crystal; symmetry; case; theory; remark; result
Sn(100) on ZnO(10−10) (wurtzite structure); -; -; ML-r²SCAN+rVV10 with HSE06 band edges; -; n-type SBH -0.17 eV
Ca3GaRhSn2; Imm2; -; ML-r2SCAN; -; ωp 2.91 eV
triclinic Li7Mn20O40; P1, triclinic; -; ML-r²SCAN+U and PBEsol+U; -; εs 14.5
trigonal Sr3Se2Te; P-31m, trigonal; -; ML-r²SCAN+rVV10; -; hole effective mass 0.74 m0
tetragonal AgHg2AlS4; I-42m, tetragonal; samarium substituting for mercury; ML-DD-RSH-CAM; "further charges may be stable; 4f levels left out"; E(+/0) - E_VBM 1.94 eV
1L PtSe2/Sb(01-12) interface; -; -; ML-r²SCAN+rVV10 with HSE06 band edges; this method failed a lab check; n-type SBH 0.59 eV
body-centered tetragonal indium metal; -; dilute limit of Hf doping; ML-r2SCAN; -; heat of solution ΔH_sol from the pure element 0.12 eV
Ag3In on In2AsP(110); -; -; ML-r2SCAN; -; interface energy per unit area 0.60 J m⁻²
monoclinic LaMg11Ag; C2/m, monoclinic; -; ML-r2SCAN; -; ωp 4.01 eV
Ta2Co3Al; P63/mmc; (10-10) surface; ML-r2SCAN; -; electron work function 4.47 eV
triclinic LiZrTiPtN; P1, triclinic; -; ML-r2SCAN; -; E_form -1.21 eV/atom
Ca4InGe4; C2/c; (11-1) surface; ML-r2SCAN; -; electron work function 3.13 eV
film of In(101) [I4/mmm] on SrSe(100) [Fm-3m]; -; -; ML-r²SCAN+rVV10 with HSE06 band edges; this method failed a lab check; n-type SBH 1.02 eV
trigonal YGeTe3; P-31m, trigonal; neutral vacancy on the germanium sublattice, Ge-rich; ML-r²SCAN+rVV10; -; defect formation energy 2.08 eV
orthorhombic SmAuB; Pnma, orthorhombic; (101) face; ML-r2SCAN; -; electron work function 2.73 eV
YPt3 on GaAs(001); -; -; ML-r²SCAN with HSE06 band edges; this method failed a lab check; n-type SBH 0.58 eV